Machine-learning estimates, not calculations

At the estimated HSE06 level, As on O's site next to Re on Zr's site in ZrSiO4 in I41/amd shows an association energy (> 0 is attractive) for As(O)′ + Re(Zr)• → (As(O)-Re(Zr))× of 1.44 eV.

According to ML-estimated HSE06, Ba on Ga's site next to In on Ga's site in zinc-blende GaP in F-43m (remark: shallow levels aren't counted) has an E(0/1−) - E_VBM of 0.56 eV.

At the ML-predicted HSE06 level, a Mg atom occupying a Zr lattice site paired with a W atom occupying a Zr lattice site in baddeleyite (ZrO₂) shows an association energy (> 0 is attractive) for Mg(Zr)′′ + W(Zr)•• → (Mg(Zr)-W(Zr))× of 1.09 eV.

At the estimated HSE06 level, a Ca atom occupying a Ga lattice site paired with a Sr atom occupying a Ga lattice site in monoclinic Ga₂O₃ shows an association energy (> 0 is attractive) for Ca(Ga)′ + Sr(Ga)× → (Ca(Ga)-Sr(Ga))′ of 0.24 eV.

At the ML-predicted HSE06 level, a Ti atom occupying a Hf lattice site paired with a Ni interstitial in m-HfO₂ shows an association energy (> 0 is attractive) for neutral pair from neutral constituents of 0.58 eV.

At the surrogate HSE06 level, Au on C's site next to C on Si's site in 4H-SiC in P63mc shows an association energy (> 0 is attractive) for Fermi energy at the valence band edge of 2.05 eV.

At the ML-estimated HSE06 level, B on Ga's site next to interstitial Co in zinc-blende GaAs in F-43m shows an association energy (> 0 is attractive) for Fermi energy at the valence band edge of 0.07 eV.

According to ML-estimated HSE06, a Sn atom occupying an Al lattice site paired with an O interstitial in sapphire (Al₂O₃) has an association energy (> 0 is attractive) for Sn(Al)• + Oᵢ′′ → (Sn(Al)-Oᵢ)′ of 1.35 eV.

At the estimated HSE06 level, vacancy-mediated Nb diffusion on the In sublattice in bixbyite In₂O₃ (q=-1) shows a migration barrier of 3.15 eV.

According to ML-predicted r2SCAN, vacancy-mediated Te diffusion on the N sublattice in wurtzite GaN (q=+2) has a migration barrier of 4.27 eV.

At the surrogate r2SCAN level, migration of the vanadium interstitial in wurtzite AlN (q=0) shows a migration barrier of 1.91 eV.

According to ML-estimated HSE06, a Te atom occupying a Sb lattice site paired with a Cu interstitial in zinc blende GaSb in F4̄3m, #216 has an association energy (> 0 is attractive) for Te(Sb)• + Cuᵢ• → (Te(Sb)-Cuᵢ)•• of -0.22 eV.

According to ML-estimated HSE06, an Ag atom occupying a Zn lattice site paired with a W atom occupying a Zn lattice site in zinc blende ZnSe in F4̄3m, #216 (remark: shallow levels aren't counted) has an E(0/1−) - E_VBM of 1.92 eV.

At the ML-HSE06 level, migration of the Sc interstitial in orthorhombic Si₂N₂O (q=+1) shows a migration barrier of 0.77 eV.

At the estimated HSE06 level, a Ga substitutional paired with a N interstitial in diamond cubic Si shows an association energy (> 0 is attractive) for neutral pair from neutral constituents of 1.43 eV.

At the estimated HSE06 level, a Ba atom occupying a La lattice site paired with a vanadium interstitial in hexagonal La₂O₃ shows an association energy (> 0 is attractive) for Ba(La)′ + vanadiumᵢ•••• → (Ba(La)-vanadiumᵢ)••• of 0.87 eV.